| Formula | Method | Remark | Formation energy [eV/atom] |
|---|---|---|---|
| amorphous Ge74Ba26 oxynitride with 64% N | ML-r2SCAN+rVV10 | a learned potential made the glass | -1.07 |